compound & space group & theory & result \\
\hline
scandium iodate & P2₁/c & ML-DFT-r2SCAN & conduction-band effective mass 2.06 m_0 \\
LaZnC & C2/m & ML-DFT-PBEsol & shear elastic modulus 21.9 GPa \\